Estimated by a model fitted to DFT

Formula & Space group & System & Functional & Remark & Transition level above valence band (+5/+3) [eV] \\
\hline
monoclinic HfO2 & P21/c & Sc on Hf's site next to Si on O's site & estimated HSE06 & shallow levels aren't counted & 2.25 \\